Crystal; Space group; Method; ρ(300 K) [micro-ohm cm]
HoRhSi; Pnma; ML-PBEsol; 48
HfInGa₂; P4/nmm; ML-PBEsol + SOC; 18
Ti₂WN₃; C2/m; ML-r2SCAN; 49
Cr₂Mg₂Al; I4/mmm; ML-r2SCAN; 21
Mg₁₄GaNi₃Bi₃; Fmm2; ML-PBEsol; 42
Li₅Ti₇Os₆; P4/mmm; ML-r2SCAN; 26
Mg₂Pd₁₂P₇; P6̄; ML-r2SCAN; 117
Sc₆AlInSi₁₆; Imm2; ML-r2SCAN; 28
Ba₄GdTc₃O₁₂; C2/m; ML-PBEsol; 106
YMg₈In₄Fe₂; P4̄3m; ML-r2SCAN; 53
In₆Ag₂TeH₃; R3̄; ML-PBEsol + SOC; 37
Sr₂Ag₃AlGe₄; P4̄m2; ML-PBEsol; 23
SrPd4Au2; I4/mmm; ML-r2SCAN; 13
Ti₃Au₄In; P4/mmm; ML-r2SCAN; 40
GeN; Fm3̄m; ML-PBEsol; 10
InGe2; R-3m; ML-PBEsol; 29
Ba₂PdSnSi₂; Fmmm; ML-PBEsol; 74
NbS; P-6m2; ML-r2SCAN; 22
ScRhGa₄; I4/mmm; ML-r2SCAN; 25
VFe4Ga; Cmmm; ML-PBEsol; 32
Sr₅Rh₂Ag₂; Cmce; ML-PBEsol; 60
LuHg₂; P6/mmm; ML-r2SCAN; 26
HoNb₁₀Ni₄Mo₂; Cmmm; ML-r2SCAN; 72
Sc₅Ta₂C₆; R3̄m; ML-r2SCAN; 42
Ti₃IrN; Cmcm; ML-r2SCAN; 42
MoPd₄; I4/m; ML-r2SCAN; 30
Sc4Sb4PtAu3; F-43m; ML-r2SCAN; 47
CrNi₅Zn₄; P4/mmm; ML-r2SCAN; 15
NaSr₂Ca₂N₂; P3̄m1; ML-PBEsol + SOC; 10
Sc7ZrO4; R3m; ML-r2SCAN; 135
Ti₂Si₁₈BC₁₆N₂; Pm; ML-PBEsol; 26
HfMgIn; P6̄2m; ML-r2SCAN; 49